Within ML-r2SCAN+U, a (001)-oriented surface of Sr₂La₃Ti₂O₁₀ (strontium lanthanum titanium oxide) in Pm is found to have an IP of 2.48 eV.
HLaSe(112̄2) surface in P6̄m2 was studied in ML-r2SCAN meta-GGA, where its IP equals 4.75 eV.
The (011) surface of FrMgSb in Pnma was studied in ML-r2SCAN meta-GGA, where its IP equals 2.69 eV.
Within ML-r2SCAN meta-GGA, CaCuMnSiTe₄(112) surface in I4̄ is found to have an IP of 4.94 eV.
A (100)-oriented surface of FePO₄ (ferric orthophosphate) in P2₁/c was studied in ML-r2SCAN+U, where its IP equals 8.25 eV.
A (101̄1)-oriented surface of Rb₄HgF₆ (rubidium mercury fluoride) in R3̄c was studied in ML-r2SCAN+rVV10, where its IP equals 5.10 eV.
The (001) surface of VO(AsO4) in P4/nmm was studied in ML-r2SCAN meta-GGA, where its IP equals 8.60 eV.
ordered Hg₀.₅Zn₀.₅S(112) surface in P4̄m2 was studied in ML-r2SCAN meta-GGA, where its IP equals 6.03 eV.